Q: What does ML-HSE06 give for In_Cd in CdS (F-43m, no. 216) (remark: further charges may be stable)?
A: The (1+/0) defect level above the top of the valence band is 2.09 eV.

Task: estimate the ML-DD-RSH-CAM result for La_Ba in NiBaO2 (Cmcm, no. 63) (remark: further charges may be stable).
Answer: (1+/0) defect level above the top of the valence band 2.21 eV

Q: What does ML-r2SCAN with HSE06 band edges give for Al_i in CrAl4YN7 (Cmmm, no. 65) (remark: further charges may be stable)?
A: The (1+/0) defect level above the top of the valence band is 1.54 eV.

Task: estimate the ML-r2SCAN with HSE06 band edges result for F on O's site in MoO3 (R-3c) (remark: further charges may be stable).
Answer: (1+/0) defect level above the top of the valence band 2.12 eV

Q: What does ML-r2SCAN with HSE06 band edges give for Cu_O in TiMgO3 (R3c, no. 161) (remark: further charges may be stable)?
A: The (1+/0) defect level above the top of the valence band is 3.67 eV.

Task: estimate the ML-DD-RSH-CAM result for Al_Mg in Mg3CaSiN4 (I41/a, no. 88) (remark: further charges may be stable).
Answer: (1+/0) defect level above the top of the valence band 4.18 eV

Task: estimate the ML-r2SCAN with HSE06 band edges result for H_i in SiO2 (P42/mnm, no. 136) (remark: further charges may be stable).
Answer: (1+/0) defect level above the top of the valence band 5.24 eV

Q: What does ML-r2SCAN+rVV10 with HSE06 band edges give for Ce_Y in YRbSe2 (R-3m, no. 166) (remark: further charges may be stable)?
A: The (1+/0) defect level above the top of the valence band is 1.13 eV.

Q: What does ML-r2SCAN+rVV10 with HSE06 band edges give for N_O in C12H10Dy2O16 (P-1, no. 2) (remark: further charges may be stable; 4f levels left out)?
A: The (1+/0) defect level above the top of the valence band is 2.13 eV.

Q: What does ML-HSE06 give for Sr_Cu in Cu2SiSeS2 (Imm2, no. 44) (remark: further charges may be stable)?
A: The (1+/0) defect level above the top of the valence band is 1.25 eV.

Q: What does ML-HSE06 give for P_S in Gd2H4S (R-3m, no. 166) (remark: further charges may be stable)?
A: The (1+/0) defect level above the top of the valence band is 0.53 eV.

Task: estimate the ML-HSE06 result for O vacancy in Ba2GdNbO6 (Fm-3m) (remark: further charges may be stable).
Answer: (1+/0) defect level above the top of the valence band 4.10 eV

Q: What does ML-HSE06 give for O vacancy in AgScW2O8 (P1) (remark: further charges may be stable)?
A: The (1+/0) defect level above the top of the valence band is 2.45 eV.

Q: What does ML-r2SCAN with HSE06 band edges give for S_F in PbCl2-type CaF2 (remark: further charges may be stable)?
A: The (1+/0) defect level above the top of the valence band is 3.46 eV.

Q: What does ML-r2SCAN with HSE06 band edges give for Ta_Zr in Zr2CaTeO8 (Cmmm, no. 65) (remark: further charges may be stable)?
A: The (1+/0) defect level above the top of the valence band is 3.16 eV.

Q: What does ML-DD-RSH-CAM give for In_Mg in SnIn2MgBr4 (I-42m, no. 121) (remark: further charges may be stable)?
A: The (1+/0) defect level above the top of the valence band is 0.83 eV.

Q: What does ML-r2SCAN with HSE06 band edges give for Co_Zn in ZnHgS2 (P-4m2, no. 115) (remark: further charges may be stable)?
A: The (1+/0) defect level above the top of the valence band is 0.21 eV.

Task: estimate the ML-HSE06 result for Sn_Sr in SnSrP2 (I-42d, no. 122) (remark: further charges may be stable).
Answer: (1+/0) defect level above the top of the valence band 0.25 eV

Q: What does ML-DD-RSH-CAM give for H_i in layered hexagonal MoMgN2 (remark: further charges may be stable)?
A: The (1+/0) defect level above the top of the valence band is 1.00 eV.

Task: estimate the ML-HSE06 result for Y_Cd in InCdAsS (R3m, no. 160) (remark: further charges may be stable).
Answer: (1+/0) defect level above the top of the valence band 0.89 eV

Task: estimate the ML-HSE06 result for F_Se in Rb2Se2 (P-62m, no. 189) (remark: further charges may be stable).
Answer: (1+/0) defect level above the top of the valence band 0.52 eV

Task: estimate the ML-HSE06 result for H_i in InBaLiF6 (P-31c, no. 163) (remark: further charges may be stable).
Answer: (1+/0) defect level above the top of the valence band 5.86 eV

Task: estimate the ML-DD-RSH-CAM result for K_Ba in Hf3Ba4O10 (I4/mmm, no. 139) (remark: further charges may be stable).
Answer: (1+/0) defect level above the top of the valence band 1.30 eV

Q: What does ML-HSE06 give for Cu_Ga in GaLa2N3 (C2/c, no. 15) (remark: further charges may be stable)?
A: The (1+/0) defect level above the top of the valence band is 0.51 eV.